These calculated values have been blurred a little, so none is exact.

The binding energy (energy released on pairing) for (C<sub>N</sub>-Ge<sub>Al</sub>) (q = -2) from C<sub>N</sub> (q = -1) + Ge<sub>Al</sub> (q = -1) for the complex formed by a Ge substitutional on Al and a C substitutional on N in wurtzite AlN (P6<sub>3</sub>mc, #186), according to approximate r2SCAN, is about 0.40 eV.
Here the binding energy (energy released on pairing) for Fermi level at the host's own trapped hole's level for a vacancy of O next to a vacancy of O in α-quartz GeO2 (P3121) (remark: v_O–v_O(+4) may not be converged) is given by approximate HSE06 as about -0.04 eV.
The approximate HSE06 number for the binding energy (energy released on pairing) for (C<sub>O</sub>-Fe<sub>Ga</sub>) (q = +5) from C<sub>O</sub> (q = +4) + Fe<sub>Ga</sub> (q = +1) of the complex formed by a Fe substitutional on Ga and a C substitutional on O in monoclinic Ga<sub>2</sub>O<sub>3</sub> (remark: the host may rearrange around C_O–Fe_Ga(+5); C_O–Fe_Ga(+5) may not be converged) is 1.32 eV.
For the binding energy (energy released on pairing) for (N<sub>O</sub>-H<sub>i</sub>) (q = +3) from N<sub>O</sub> (q = +2) + H<sub>i</sub> (q = +1) for the complex formed by an interstitial H atom and a N substitutional on O in bixbyite In<sub>2</sub>O<sub>3</sub>, the approximate PBE0 value is -0.42 eV.
The approximate PBE0 data give the binding energy (energy released on pairing) for (F<sub>O</sub>-Ga<sub>Zr</sub>) (q = 0) from F<sub>O</sub> (q = +1) + Ga<sub>Zr</sub> (q = -1) for the complex formed by a Ga substitutional on Zr and a F substitutional on O in monoclinic ZrO<sub>2</sub> (P2<sub>1</sub>/c, #14) as 0.3 eV.
The approximate HSE06 result for the binding energy (energy released on pairing) for (B<sub>Si</sub>-Ge<sub>Si</sub>) (q = -1) from B<sub>Si</sub> (q = -1) + Ge<sub>Si</sub> (q = 0) of the complex formed by a Ge substitutional and a B substitutional in c-Si is -0.05 eV.
At the approximate HSE06 level, the binding energy (energy released on pairing) for (Ga<sub>Sn</sub>-N<sub>O</sub>) (q = +4) from Ga<sub>Sn</sub> (q = 0) + N<sub>O</sub> (q = +4) for the complex formed by a N substitutional on O and a Ga substitutional on Sn in cassiterite (SnO<sub>2</sub>) (remark: Ga_Sn–N_O(+4) may not be converged; N_O(+4) may not be converged; the host may rearrange around N_O(+4)) is 5.03 eV.
The approximate PBE0 data give the binding energy (energy released on pairing) for (Ge<sub>Si</sub>-Na<sub>i</sub>) (q = +1) from Ge<sub>Si</sub> (q = 0) + Na<sub>i</sub> (q = +1) for the complex formed by an interstitial Na atom and a Ge substitutional on Si in quartz (SiO<sub>2</sub>) (P3<sub>2</sub>21, #154) as 0.2 eV.
Entry for the complex formed by a native C interstitial and a Ti substitutional on Si in 4H-SiC: approximate r2SCAN binding energy (energy released on pairing) for (Ti<sub>Si</sub>-C<sub>i</sub>) (q = -1) from Ti<sub>Si</sub> (q = 0) + C<sub>i</sub> (q = -1) = 2.1 eV.
